ML-r2SCAN meta-GGA gives FeSi₂ [P6₄22, No. 181] a Debye temperature ΘD based on the mean phonon frequency ⟨ω⟩ of 622 K. ML-r2SCAN+rVV10 and r2SCAN predicts that Cd₅Mg₅CaSrS₁₂ [R3̄, No. 148] has a highest polar longitudinal optical phonon frequency of 378 cm^-1.